Zn2GaPN4 (space group Pmn21, orthorhombic); ML-DFT-r2SCAN; electronic permittivity by r2SCAN 5.09
TlBaYSi3O9 (space group P-1, triclinic); ML-DFT-r2SCAN; electronic permittivity by r2SCAN 3.15
Sb2ZnIrO6 (space group R3, rhombohedral); ML-DFT-HSE06; electronic permittivity 5.61
KInO3 (space group P21/c, monoclinic); ML-DFT-r2SCAN; electronic permittivity 3.04
monoclinic KYW2O8; ML-HSE06, on the structure from r2SCAN+U; electronic permittivity 3.84
TiTe3As4P4Se24 (space group Imm2, orthorhombic); ML-DFT-HSE06; electronic permittivity 9.4
BaBi3O4SeI (space group Pmn21); ML-DFT-r2SCAN; electronic permittivity by r2SCAN 6.51
Ca2MgWO6 (space group P6/mmm, hexagonal); ML-DFT-HSE06; electronic permittivity 3.81
LiBaNbTe4 (space group I-4, tetragonal); ML-DFT-HSE06; electronic permittivity 7.48
Fr2CuCl4 (space group Pnma, orthorhombic); ML-DFT-HSE06; electronic permittivity 2.86
NaCoBO3 (space group P63, hexagonal); ML-DFT-HSE06; electronic permittivity 2.72
CaNiSnO4 (space group Imma, orthorhombic); ML-r2SCAN+U and PBEsol+U; electronic permittivity 3.99
TiVO3 (space group P1, triclinic); ML-DFT-HSE06; electronic permittivity 8.01
CaTa2S6 (space group Pbcn, orthorhombic); ML-DFT-r2SCAN; electronic permittivity 7.96
Ca2Zn2CoO5 (space group P4mm, tetragonal); ML-DFT-r2SCAN; electronic permittivity 4.50
Cd2SnGeAs4 (space group I-4, tetragonal); ML-DFT-r2SCAN; electronic permittivity 15.0
Nd2MgGeO6 (space group P21/c, monoclinic); ML-DFT-HSE06; electronic permittivity 3.96
Li6CoBr8 (space group Fm-3m, cubic); ML-DFT-HSE06; electronic permittivity 3.34
elpasolite Cs2KBiF6; ML-DFT-HSE06; electronic permittivity 2.22
BaAl2Sb2O7 (space group R32, rhombohedral); ML-DFT-r2SCAN; electronic permittivity by r2SCAN 3.21
LiHgSeO4 (space group Cc, monoclinic); ML-DFT-r2SCAN; electronic permittivity 3.26
Pb3Th2TiO12 (space group Pc, monoclinic); ML-DFT-r2SCAN; electronic permittivity by r2SCAN 5.75
Rb2CaHf2MgCu2Se8 (space group P2221, orthorhombic); ML-DFT-HSE06; electronic permittivity 5.71
Ba2HfV4TeO16 (space group C2/m, monoclinic); ML-DFT-HSE06; electronic permittivity 3.76